SrNb2O6(012) surface in Pmma, from the bulk band edges; ML-HSE06 hybrid DFT; valence band maximum below the vacuum level 7.2 eV
junction between In0.125Ga0.875As and Al0.5Ga0.5As0.5Sb0.5 on GaAs(001); ML-HSE06 + spin-orbit coupling (remark: this method failed a lab check); conduction band lineup (Al0.5Ga0.5As0.5Sb0.5 measured from In0.125Ga0.875As) 0.4 eV
Ag3Be2AsO6 in P3112; ML-r2SCAN meta-GGA; formation energy per atom -1.4 eV atom⁻¹
PdCu3Mg4(104) surface in P4/mmm; ML-r2SCAN meta-GGA; surface formation energy 1.2 J/m²